Compound	Space group	Functional	Remark	Result
Sn-terminated orthorhombic perovskite-structured CaSnO₃ (010)–Pd (111) interface	-	ML-r2SCAN+rVV10 with HSE06 band edges	-	Ec − EF at the interface 1.9 eV
half-Heusler LiZnN (110) on L12 HfIr₃ (110)	-	ML-r2SCAN+rVV10	this method failed a lab check	work of interfacial separation 3.4 J m⁻²
tetragonal LaMo₂O₇	P4/nbm	ML-r2SCAN+rVV10	-	estimated band gap Eg 0.0 eV
orthorhombic Rb(SeO₃)F	I2₁2₁2₁	ML-r2SCAN	-	εs 4.8
C4H20MgN2O10S2	P-1	ML-r2SCAN+U+rVV10	without LO-TO splitting	maximum zone-center phonon frequency (no LO-TO splitting) 3477 cm-1
monoclinic BiSiS₃(SH)	P2₁/c	ML-r2SCAN	-	K0 20 GPa
(213̄1)-oriented rhombohedral Ag₈BiTe₆ surface	R3̄	ML-r2SCAN+rVV10	-	γ_surf 0.4 J m⁻²
LiSrCuSnSe4	I-4	ML-r2SCAN	-	electronic contribution to the dielectric constant 7.1
LiZnAlS3	Cc	ML-GW (G0W0@r2SCAN)	-	estimated band gap Eg 5.2 eV
tetragonal SrPdGa₃	I4mm	ML-r2SCAN	-	plasma frequency 5.7 eV
ScRu on diamond (110)	-	ML-r2SCAN with HSE06 band edges	this method failed a lab check	Ec − EF at the interface 4.3 eV
melt-quenched amorphous Hf₀.₄₂Si₀.₂₇Al₀.₁₇Pb₀.₁₄O₁.₂₄₇N₀.₃₅₂	-	ML-r2SCAN+rVV10	a learned potential made the glass	per-atom formation energy -2.8 eV atom⁻¹